BiNb4PO (space group #107) by ML-r2SCAN+rVV10 -> vibrational free energy at 298 K -3 meV per atom
TaSr3P3O (space group #62) by ML-r2SCAN+rVV10 -> vibrational free energy at 298 K -10 meV per atom
HfCu2Ag2S4 (space group #121) by ML-r²SCAN -> vibrational free energy at 298 K -35 meV per atom
AlBaGeH (space group #156) by ML-r²SCAN -> vibrational free energy at 298 K 27 meV per atom
SiNi2Ag2Hg2GeSe8 (space group I-4) by ML-r²SCAN -> vibrational free energy at 298 K -46 meV per atom
MoYHg2N6 (space group #5) by ML-r2SCAN+U -> vibrational free energy at 298 K 28 meV per atom
LiB5O2N4 (space group P-4m2) by ML-r²SCAN -> vibrational free energy at 298 K 133 meV per atom
Sm3NdLi4Si4 (space group #160) by ML-r²SCAN -> vibrational free energy at 298 K -2 meV per atom
GdFeSi (space group P4/nmm) by ML-r²SCAN -> vibrational free energy at 298 K -15 meV per atom
Nb16SnBa7O48 (space group #42) by ML-r²SCAN -> vibrational free energy at 298 K 32 meV per atom
In4GaAs5 (space group #44) by ML-r2SCAN+rVV10 -> vibrational free energy at 298 K -34 meV per atom
Bi8Mg7CaO16F8 (space group #19) by ML-r2SCAN+rVV10 -> vibrational free energy at 298 K 23 meV per atom
NbLi3S4 (space group #2) by ML-r²SCAN -> vibrational free energy at 298 K 4 meV per atom
Sc3GaZn2O8 (space group #148) by ML-r2SCAN+U -> vibrational free energy at 298 K 43 meV per atom
Zn2Cu2Ca3P4 (space group #164) by ML-r²SCAN -> vibrational free energy at 298 K -8 meV per atom
SrLa3Si20Au3 (space group #187) by ML-r²SCAN -> vibrational free energy at 298 K 3 meV per atom
Cr4SmAgSe8 (space group #216) by ML-r²SCAN -> vibrational free energy at 298 K -27 meV per atom
BaZrIrO6 (space group P-31c) by ML-r²SCAN -> vibrational free energy at 298 K 27 meV per atom
Ba2PN2 (space group #15) by ML-r²SCAN -> vibrational free energy at 298 K -5 meV per atom
AuTi4S3 (space group #194) by ML-r²SCAN -> vibrational free energy at 298 K 3 meV per atom
CaBa4F10 (space group #87) by ML-r²SCAN -> vibrational free energy at 298 K -11 meV per atom
Sn2CdMgBa6As2P6 (space group #2) by ML-r2SCAN+rVV10 -> vibrational free energy at 298 K -39 meV per atom
Ni2CrSc3Zr3Se12 (space group #129) by ML-r²SCAN -> vibrational free energy at 298 K -27 meV per atom
BiCO3 (space group P2/c) by ML-r2SCAN+U -> vibrational free energy at 298 K 56 meV per atom
PrRbKAsO5 (space group #129) by ML-r²SCAN -> vibrational free energy at 298 K 15 meV per atom
Cd2PrNaS4 (space group #164) by ML-r²SCAN -> vibrational free energy at 298 K -28 meV per atom
RbCa(NH2)3 (space group P21/c) by ML-r²SCAN -> vibrational free energy at 298 K 155 meV per atom
GaNaAs2O7 (space group #5) by ML-r²SCAN -> vibrational free energy at 298 K 47 meV per atom
CaI2 (calcium diiodide) (space group #189) by ML-r2SCAN+rVV10 -> vibrational free energy at 298 K -70 meV per atom
Sc2S3 (discandium trisulfide) (space group #11) by ML-r²SCAN -> vibrational free energy at 298 K 5 meV per atom
FeDyRaO4 (space group #62) by ML-r2SCAN+U -> vibrational free energy at 298 K 16 meV per atom
Ni4Ga3Zn3Zr6 (space group #71) by ML-r²SCAN -> vibrational free energy at 298 K -22 meV per atom